Estimates, from a fitted model

Columns: ML-estimated static relative permittivity; ML-estimated atomic volume Ω [Å³]; ML-estimated forbidden gap [eV]
Ca₃LaNb₃O₁₂ (calcium lanthanum niobium oxide) (#148) 33 13.04 4.3
ZnSe0.9O0.1 10 21.6 2.4
Bi₂As₃S₆ 40 24.1 1.4
Sr₆GeSe₈ 11 28.9 2.3
Tm2SiN2O2 (P-3m1) 13 12.92 4.2
Ca0.2Ba0.8ZnO3 14 13.95 3.4
RbHoSe₂O₈ (#12) 8 15.73 4.8
O₃PbSn₀.₁₉Ti₀.₈₁ 190 13.02 3.7
Ba₂PBrO₄ 9 18.93 5.9
MgTa2TiO8 28 11.15 3.7
LaO₆TaZr 38 13.58 4.4
BaCa₂F₆ (barium calcium fluoride) 7.9 15.40 10.8
PbSn₀.₈Ti₀.₂O₃ (lead tin titanium oxide) 130 13.72 3.5
Ti₂N₂O 43 11.14 1.5
SrHf₂Al₂O₈ (strontium hafnium aluminum oxide) 12 12.96 6.2
La₂MgSnS₆ (lanthanum magnesium tin sulfide) 20 22.2 1.8
CaDy₂CuO₅ (calcium dysprosium copper oxide) 16 12.81 2.3
Zn₂CuSO₆ 8 11.60 3.0
CaCS₃ (#62) 10 20.8 3.6
Ca₃P₂ZnO₉ 11 12.19 6.3
HfMg₂Ti₃O₁₀ (hafnium magnesium titanium oxide) 21 11.46 3.4
GdVO1.6Se2.4 15 20.0 0.9
Ba₂GdTaO₆ (barium gadolinium tantalum oxide) 39 15.35 4.6
Zn2(FeO3)(OH) 13 10.52 2.5